Machine-learning estimates, not calculations

estimated r2SCAN+rVV10 gives P4/mmm SrNb4O6(001) on P3121 BaZnO2(01-12) (remark: this method failed a lab check: work of separation) a work of separation of 1.41 J/m².
estimated r2SCAN+rVV10 predicts that Ccce AuSn4(001) on Fm-3m NiSi2(111) has a work of separation of 1.37 J/m².
estimated r2SCAN+rVV10 predicts that HfRu(110) [Pm-3m] on top of YScO3(001) [Pnma] (remark: this method failed a lab check: work of separation) has a work of separation of 2.65 J/m².
estimated r2SCAN+rVV10 predicts that Cmcm ZrSi(001) on Fd-3m Si(111) (remark: this method failed a lab check: work of separation) has a work of separation of 2.49 J/m².